Machine-learning estimates, not calculations

With ML-HSE06, we obtain for the (Cl_i + Fe_i) complex in theta-alumina (remark: shallow levels aren't counted) a (+2/+1) level relative to the valence band maximum of 1.99 eV.